Properties predicted by machine learning for real and hypothetical materials (not simulated directly):

1. TiRh3/InAlAs2(110) metal-semiconductor junction: ML-r2SCAN with HSE06 band edges (remark: this method failed a lab check) n-type barrier height 0.55 eV
2. Hf2Au on 4H-SiC(0001): ML-r2SCAN with HSE06 band edges (remark: this method failed a lab check) n-type barrier height 1.21 eV
3. Hf2Pd on SiGe(001): ML-r2SCAN with HSE06 band edges (remark: this method failed a lab check) n-type barrier height 0.48 eV
4. Ta3Sn/Ga2AsSb(001) metal-semiconductor junction: ML-r2SCAN with HSE06 band edges (remark: this method failed a lab check) n-type barrier height 0.18 eV
5. Nb3Os/AlN(10-10) metal-semiconductor junction: ML-r2SCAN with HSE06 band edges (remark: this method failed a lab check) n-type barrier height 2.60 eV
6. Zr2Si/GaN(000-1) metal-semiconductor junction: ML-r2SCAN with HSE06 band edges (remark: this method failed a lab check) n-type barrier height 0.79 eV
7. MoSi2/AlGaN2(0001) metal-semiconductor junction: ML-r2SCAN with HSE06 band edges (remark: this method failed a lab check) n-type barrier height 1.98 eV
8. Zr3In/6H-SiC(000-1) metal-semiconductor junction: ML-r2SCAN with HSE06 band edges (remark: this method failed a lab check) n-type barrier height 0.72 eV
9. VNi3/ZnS(110) metal-semiconductor junction: ML-r2SCAN with HSE06 band edges (remark: this method failed a lab check) n-type barrier height 1.25 eV
10. TiSi/H-terminated diamond(001) metal-semiconductor junction: ML-r2SCAN with HSE06 band edges (remark: this method failed a lab check) n-type barrier height 4.84 eV
11. ZrRh3/Si(001) metal-semiconductor junction: ML-r2SCAN with HSE06 band edges (remark: this method failed a lab check) n-type barrier height 0.54 eV
12. Co/AlGaN2(000-1) metal-semiconductor junction: ML-r2SCAN with HSE06 band edges (remark: this method failed a lab check) n-type barrier height 2.09 eV
13. Ti2AlC/6H-SiC(000-1) metal-semiconductor junction: ML-r2SCAN with HSE06 band edges (remark: this method failed a lab check) n-type barrier height 0.29 eV
14. Ti2Pd on Si(110): ML-r2SCAN with HSE06 band edges (remark: this method failed a lab check) n-type barrier height 0.35 eV
15. TiPdGe on AlGaSb2(110): ML-r2SCAN with HSE06 band edges (remark: this method failed a lab check) n-type barrier height 0.39 eV
16. VCoSi/diamond(111) metal-semiconductor junction: ML-r2SCAN with HSE06 band edges (remark: this method failed a lab check) n-type barrier height 4.05 eV
17. LaNi3/GaN(0001) metal-semiconductor junction: ML-r2SCAN with HSE06 band edges (remark: this method failed a lab check) n-type barrier height 0.68 eV
18. NiSb/InAlAs2(001) metal-semiconductor junction: ML-r2SCAN with HSE06 band edges (remark: this method failed a lab check) n-type barrier height 0.63 eV
19. PdGa5/Si(111) metal-semiconductor junction, with Al segregated at the interface: ML-r2SCAN with HSE06 band edges (remark: this method failed a lab check) n-type barrier height 0.73 eV
20. HfMo2/CdZnTe2(001) metal-semiconductor junction: ML-r2SCAN with HSE06 band edges (remark: this method failed a lab check) n-type barrier height 0.76 eV
21. Ti3Pt5/CdS(0001) metal-semiconductor junction: ML-r2SCAN with HSE06 band edges (remark: this method failed a lab check) n-type barrier height -0.11 eV
22. Pd5B2/BP(001) metal-semiconductor junction: ML-r2SCAN with HSE06 band edges (remark: this method failed a lab check) n-type barrier height 1.33 eV
23. Zr2Rh/c-BN(001) metal-semiconductor junction: ML-r2SCAN with HSE06 band edges (remark: this method failed a lab check) n-type barrier height 3.52 eV
24. Ti2Cu3/AlGaSb2(001) metal-semiconductor junction: ML-r2SCAN with HSE06 band edges (remark: this method failed a lab check) n-type barrier height 0.42 eV
25. RhSi/β-Ga2O3(100) metal-semiconductor junction: ML-r2SCAN with HSE06 band edges (remark: this method failed a lab check) n-type barrier height 0.43 eV
26. VB/Si(110) metal-semiconductor junction: ML-r2SCAN with HSE06 band edges (remark: this method failed a lab check) n-type barrier height 0.52 eV
27. ScAu/Cd2SeTe(001) metal-semiconductor junction: ML-r2SCAN with HSE06 band edges (remark: this method failed a lab check) n-type barrier height -0.17 eV
28. LaZn/AlN(10-10) metal-semiconductor junction: ML-r2SCAN with HSE06 band edges (remark: this method failed a lab check) n-type barrier height 2.66 eV
29. CaPb3 on 6H-SiC(000-1): ML-r2SCAN with HSE06 band edges (remark: this method failed a lab check) n-type barrier height 2.28 eV
30. ScAu on CdZnTe2(110): ML-r2SCAN with HSE06 band edges (remark: this method failed a lab check) n-type barrier height 0.36 eV
31. Ti5Sn3/InAs(001) metal-semiconductor junction: ML-r2SCAN with HSE06 band edges (remark: this method failed a lab check) n-type barrier height -0.39 eV
32. La3Se4/AlN(000-1) metal-semiconductor junction: ML-r2SCAN with HSE06 band edges (remark: this method failed a lab check) n-type barrier height 2.89 eV